Properties predicted by machine learning for known or invented materials

formula  theory  specific interfacial energy [J m-2]
Pd5In3 on CdS(0001)  ML-r²SCAN  0.8
HfRu contact to AlGaN2(000-1)  ML-r²SCAN  1.5
MgAg contact to Cd2SeTe(001)  ML-r²SCAN  -0.2
In contact to 6H-SiC(000-1)  ML-r²SCAN  1.5
MoSi2 contact to BAs(001)  ML-r²SCAN  1.9
NiGa contact to 6H-SiC(000-1)  ML-r²SCAN  1.6
Ag contact to ZnTe(110)  ML-r²SCAN  0.7
NiSi2 contact to 6H-SiC(0001)  ML-r²SCAN  1.6
NiSi2 contact to CdS(000-1)  ML-r²SCAN  0.8
CuAl contact to 6H-SiC(000-1)  ML-r²SCAN  2.0
Er5Si3 contact to AlAs(001)  ML-r²SCAN  -0.3
Sc5Sn3 on diamond(001)  ML-r²SCAN  3.2
MoP on AlGaSb2(001)  ML-r²SCAN  1.2
Pt3Zn contact to Ge(001)  ML-r²SCAN  -0.3
ZrRu2 contact to Cd2SeTe(001)  ML-r²SCAN  0.4
ErAu contact to Ga2AsP(001)  ML-r²SCAN  -0.3
RuSb contact to Ge(001)  ML-r²SCAN  0.6
Pt3Ga contact to N-terminated diamond(001)  ML-r²SCAN  3.9
TiRe contact to GaN(0001)  ML-r²SCAN  1.2
YCu2 on ZnTe(001)  ML-r²SCAN  -0.6
MgEr contact to Si(110)  ML-r²SCAN  -0.6
Ni2Ge on AlN(000-1)  ML-r²SCAN  2.2
RhPb2 contact to 6H-SiC(000-1)  ML-r²SCAN  1.1
TiRe contact to β-Ga2O3(010)  ML-r²SCAN  -0.3
LaPt2 on Ga2AsP(001)  ML-r²SCAN  0.1
PdZn on InAlP2(001)  ML-r²SCAN  0.9
ZrAs on GaN(10-10)  ML-r²SCAN  0.7
Sn4As3 contact to Ge(110)  ML-r²SCAN  0.5
ScNiSi on Ge(110)  ML-r²SCAN  0.5
ErPt2 contact to Cd2SeTe(001)  ML-r²SCAN  0.2
HfNi2Ga contact to 6H-SiC(0001)  ML-r²SCAN  1.5
Pt2Ga3 contact to ZnO(0001)  ML-r²SCAN  1.0